Pt7GaAs2 in I4/mmm by ML-r²SCAN -> bulk modulus (K) 209 GPa